# Properties predicted by machine learning for real and hypothetical materials

Q: What does ML-r2SCAN+rVV10 give for Ca3Mg2In3Ga2Bi5 (P-3m1)?
A: The G-modulus is 20 GPa.

Q: What does ML-r²SCAN give for inverse trirutile Mn2TeO6 (P42/mnm)?
A: The E_form is -1.6 eV per atom.

Q: What does ML-r²SCAN give for YbRhHf2 (Cmcm)?
A: The predicted bandgap energy is 0.0 eV.

Q: What does ML-r²SCAN give for Sr2InPaS6 (P21/c)?
A: The ε_s is 19.

Task: estimate the ML-r2SCAN, quasi-harmonic to first order result for WZrNbAl (Amm2).
Answer: mean linear thermal expansion coefficient at 300 K from r2SCAN 7 10⁻⁶/K

Q: What does ML-r2SCAN+rVV10 give for W18.2Pb13.7O68.2 glass (remark: a learned potential made the glass)?
A: The density (d) is 7.3 g/cm3.

Q: What does ML-r2SCAN+rVV10 with HSE06 band edges give for single-layer Bi2Se3 on a NbS2 electrode (remark: this method failed a lab check)?
A: The n-type Schottky barrier is 0.5 eV.

Task: estimate the ML-r2SCAN+rVV10 result for two-layer MgAl2Te4 (remark: this method failed a lab check).
Answer: ideal work of separation 0.23 J/m^2

Task: estimate the ML-HSE06 result for ThNH (P1).
Answer: E_form -1.3 eV per atom

Q: What does ML-HSE06 give for Y27.1Te11.6O55.7N5.5 glass (remark: a learned potential made the glass)?
A: The predicted E_g including tail states is 3.7 eV.

Task: estimate the ML model of a learned potential result for amorphous As23Ge11Te60S6.
Answer: mass per unit volume 5.2 g/cm3

Task: estimate the ML-r²SCAN result for the AlP(110)/ScGa interface.
Answer: specific interfacial energy -0.3 J/m^2